{"formula": "Cs2(NH3)H2", "sg": "Cm", "case": "(20-1) surface, from the bulk band edges", "xc": "ML-hybrid DFT (HSE06)", "ionization potential (IP) [eV]": 4.44}